Estimated by a model fitted to DFT

Crystal & Space group & System & Method & Remark & Result \\
\hline
AlAs (aluminum arsenide) & - & vanadium interstitial migration, +3 charge state & estimated r2SCAN & - & migration barrier 1.5 eV \\
4H-silicon carbide & - & defect pair of a C vacancy and a substitutional vanadium impurity at the C site & ML-HSE06 & shallow levels aren't counted & transition level below conduction band (-1/-2) 0.3 eV \\
AlN (aluminum nitride) & - & $\mathrm{Re_{Al}}$-$\mathrm{Be_{Al}}$ pair & surrogate HSE06 & - & binding energy (positive if they attract) (Be_Al(-1) + Re_Al(+2) → Be_Al–Re_Al(+1)) 1.16 eV \\
ordered Hf$_{0.5}$Zr$_{0.5}$O$_{2}$ & Pc & $\mathrm{Ti_{Hf}}$-$\mathrm{P_{Hf}}$ pair, modeled as an ordered alloy & ML-predicted HSE06 & - & binding energy (positive if they attract) (P_Hf(-3) + Ti_Hf(-2) → P_Hf–Ti_Hf(-5)) -0.37 eV \\
CuAu-I ordered In$_{0.5}$Ga$_{0.5}$As & - & $\mathrm{Nb_{Ga}}$-$\mathrm{Be_{Ga}}$ pair, modeled as an ordered alloy & ML-estimated HSE06 & - & binding energy (positive if they attract) (between neutral defects) 0.59 eV \\
α-aluminum oxide & R$\bar{3}$c & $\mathrm{Zr_{Al}}$-$\mathrm{W_{Al}}$ pair & estimated HSE06 & shallow levels aren't counted & transition level above valence band (+4/+3) 1.95 eV \\
monoclinic hafnia & P2$_{1}$/c & $\mathrm{Fe_{i}}$-$\mathrm{K_{Hf}}$ pair & surrogate HSE06 & shallow levels aren't counted & transition level above valence band (-2/-3) 4.43 eV \\
GaN (gallium nitride) & - & $\mathrm{Y_{Ga}}$-$\mathrm{Nb_{Ga}}$ pair & estimated HSE06 & - & binding energy (positive if they attract) (Nb_Ga(+1) + Y_Ga(0) → Nb_Ga–Y_Ga(+1)) 0.23 eV \\